Estimates, from a fitted model

# ML-estimated band gap [electron volts]
BaZnSeF 2.8
NaBeP 2.1
DyCd3As3 0.53
Rb2HgBr4 3.3
Tl3Sb0.96Bi0.04S3 1.8
Sn0.99Na0.01S 1.1
Rb2PtBr6 1.8
ZnWSb2O7 3.3
Sr2SmPS6 2.8
CuHgS2 0.9
YbP2BiO8 3.5
Ba0.3Cd0.7O (#186) 2.7
WS1.8O0.2 2.0
Li2SrSiSe4 (#121) 3.3
VWO5 1.6
TiI0.46Br0.54 0.8
MgGeP2 (#122) 2.1
BaCaZrTiO6 3.5
KCo2BiO5 1.1
SrNb0.4Ta0.6O2N 2.0
CsYbCd0.95Hg0.05S3 2.7
RbGe2Se4 1.9
InTeI0.95Br0.05 2.0
BaLa4Zr4O15 5.1